Values estimated by a neural network for possibly hypothetical materials (not calculations).

Calculations on hexagonal InErO3(11-20) surface with ML-r2SCAN (remark: 4f levels left out) yield an ionization potential of 6.0 eV.
Calculations on the interface between RhGa and Si(001) with ML-r2SCAN with HSE06 band edges (remark: this method failed a lab check) yield an electron injection barrier of 0.6 eV.
With ML-r2SCAN+rVV10, we obtain for P-3m1 Pr2O2S(0001) on Pnma Sb2S3(100) (remark: this method failed a lab check) a work per unit area to separate the interface into two free surfaces of 0.4 J m⁻².
With ML-r2SCAN with HSE06's shift, we obtain for a-Ta–Zr–Si–Y–O (12.4 at.% Ta, 9.2 at.% Zr, 6.7 at.% Si, 3.5 at.% Y and 68.2 at.% O) (remark: a learned potential made the glass; this method failed a lab check) a predicted E_Tauc of 5.0 eV.
Calculations on WCa3N3 (Cmcm) with ML-r2SCAN yield an electrical resistivity at 300 K of 78 μΩ-cm.
Calculations on AuY3O6(011) surface (C2/m) (from the bulk band edges) with ML-HSE06 yield an ionization potential of 6.8 eV.
Calculations on a-In–Zn–Mg–O (23.8 at.% In, 17.6 at.% Zn, 2.6 at.% Mg and 55.9 at.% O) with ML-r2SCAN+rVV10 (remark: a learned potential made the glass) yield a formation energy of -1.7 eV/atom.
Calculations on C35H38O5 (P1) with ML-r2SCAN+rVV10 yield a predicted energy gap of 3.2 eV.
Calculations on arsenic replacing sulfur in ZrP2S6 (P42/m) with ML-r2SCAN with HSE06 band edges (remark: further charges may be stable) yield an ε(+1/0) − Ev of 1.0 eV.
With ML-r2SCAN, we obtain for BiAs3O9 (Cmcm) an effective mass of electrons of 0.5 m0.
Calculations on Ag4K2Se3(110) surface (C2/m) with ML-r2SCAN yield an E_surf of 0.3 J m⁻².
With ML-r2SCAN, quasi-harmonic to first order, we obtain for RbNa2H2C7 (P321) a mean linear thermal expansion coefficient at room temperature from r2SCAN of 21 ppm/°C.
With ML-r2SCAN+rVV10, we obtain for Zn(0001) on ZnAl2O4(001) (spinel structure) (remark: this method failed a lab check) a reversible work per unit area to separate the interface into two free surfaces of 0.6 J m⁻².
With ML-HSE06+SOC, we obtain for In0.625Al0.1875Ga0.1875P/InP on GaAs(001) (remark: this method failed a lab check) a valence band offset (In0.625Al0.1875Ga0.1875P relative to InP) of -0.2 eV.
Calculations on a-Sn–Al–Ge–In–O (16.6 at.% Sn, 14.5 at.% Al, 2.5 at.% Ge, 2.5 at.% In and 63.8 at.% O) with ML-r2SCAN+rVV10 (remark: a learned potential made the glass) yield a modulus of elasticity in tension of 139 GPa.
Calculations on the (011) surface of AuHf (Pnma) with ML-PBEsol yield a vacuum work function of 4.2 eV.
With ML-r2SCAN, we obtain for V8OP3(112) surface (Cmmm) a vacuum work function of 4.0 eV.
Calculations on a-GaMoH (atomic ratio Ga:Mo:H = 46:27:27, 2.502 g/cc) with ML-r2SCAN+rVV10 (remark: a learned potential made the glass) yield a modulus of elasticity in tension of 153 GPa.
Calculations on a-Sn–Zn–Zr–O (23.9 at.% Sn, 10.3 at.% Zn, 2.6 at.% Zr and 63.2 at.% O) with ML-r2SCAN+rVV10 (remark: a learned potential made the glass) yield a modulus of elasticity in tension of 122 GPa.
With ML-r2SCAN, we obtain for NbAl2Cd2Pt7 (F-43m) a heat of formation of -0.7 eV/atom.
With ML-r2SCAN, we obtain for Ca3SeO10Te2 (P21) an effective mass of electrons of 2.6 m0.
Calculations on Ga3Rb(21-31) surface (P63/mmc) with ML-r2SCAN+rVV10 yield a vacuum work function of 3.0 eV.
Calculations on Ta2NbB6 (P6/mmm) with ML-r2SCAN yield an electrical resistivity at 300 K of 12 μΩ-cm.
With ML-r2SCAN+rVV10, we obtain for PdHfMgSi (P-31m) a K0 of 122 GPa.